I4/m Zr5Te4(110) on Fm-3m Ir(111) | ML-r2SCAN+rVV10 (remark: this method failed a lab check) | ideal work of separation (W_sep): 2.6 J m⁻²
I-42d CdSnAs2(110)/Fd-3m La2Zr2O7(110) stack | ML-r2SCAN+rVV10 (remark: this method failed a lab check) | ideal work of separation (W_sep): 0.6 J m⁻²